Machine-learning estimates (not calculations).

According to ML-r2SCAN+rVV10, ordered K1.5Li0.5PuSe3 [C2/m, no. 12] has a mh of 3.1 mₑ. According to ML-r2SCAN with HSE06 band edges, a fluorine-for-sulfur substitution in ordered Mg0.5Zn0.5Se0.5S0.5 [P3m1, no. 156] (in the growth that favours it most) (remark: further charges may be stable) has a defect formation enthalpy with the Fermi energy at midgap of 1.0 eV. According to ML-HSE06, Sm3CoPrS7 [P63] (remark: 4f levels left out) has a predicted bandgap energy of 2.0 eV. According to ML-r2SCAN, GdZnIn [P6_3/mmc, no. 194] has a plasma frequency of 3.9 eV. According to ML-r2SCAN+rVV10, PuPCNF2 [P-1, no. 2] (at 300 K) has a lattice thermal conductivity κl in the absence of isotopic disorder of 4 W/m-K. At the ML-r2SCAN level, a NbAlO4(112) slab [I4_1/amd, no. 141] shows a surface energy per unit area of 1.1 J m⁻². At the ML-r2SCAN level, Li26InNb7O32 [P1] shows a bulk modulus B0 of 98 GPa. According to ML-HSE06, CuGe2Co4Sn3 [Imm2, no. 44] has an enthalpy of formation of 0.0 eV per atom. At the ML-r2SCAN+rVV10 level, amorphous C35N23H16Zr26 at 2.001 g/cm³ (remark: a learned potential made the glass) shows a Young's modulus of elasticity of 131 GPa. At the ML-r2SCAN level, MnNiCuPt [P4mm, no. 99] shows a predicted bandgap energy of 0.0 eV. At the ML-LDA level, Be3Zn3Ni56P10 [P31m] shows a predicted bandgap energy of 0.0 eV. At the ML-r2SCAN+rVV10 level, ML α-In2Se3 (tetrahedral In down) on a Rh(100) electrode shows a Wad (unrelaxed) of 3.2 J m⁻².